Estimates, from a fitted model

# ML-estimated band gap [electronvolts]
Si0.0097Zr0.9603Se2: 1.12
Sr0.7Ca0.3Cl2: 7.17
CaCdCuS3: 2.19
Lu4O4S4Ti: 1.04
FeSe3: 0.85
In2Na2S6Sn (No. 9): 2.75
Na1.95Tl0.05ZnGe2Se6: 2.35
EuAg2GeSe4: 1.76
Au0.86Ga0.14N: 1.21
YbLuCo0.98Cu0.02MnO6: 1.36
Zn3In4Se12SiAg2: 1.71
Ga4Te3S4: 1.92
SnN0.97P0.03: 1.24
CeO8Se2V: 2.57
As5O12Sm3: 3.68
AsPNi0.75Pd0.25: 0.49